Machine-learning estimates, not calculations

With surrogate r²SCAN+rVV10, we obtain for a fcc nickel(100)/anti-ThCr2Si2-type Gd2BiO2(101) stack a work of separation of 1.99 J/m².

Calculations on a bcc lithium(110)/bcc cesium(100) stack with surrogate r²SCAN+rVV10 yield a work of separation of 0.34 J/m².

With surrogate r²SCAN+rVV10, we obtain for the interface between bismuth(0001) and lithium carbonate (001) (zabuyelite structure) (remark: this method failed a lab check: a work of adhesion's change between two substrates) a work of separation of 0.25 J/m².

Calculations on a cubic rubidium hexachloroplatinate (100)/cubic calcium oxide (100) stack with surrogate r²SCAN+rVV10 yield a work of separation of 0.25 J/m².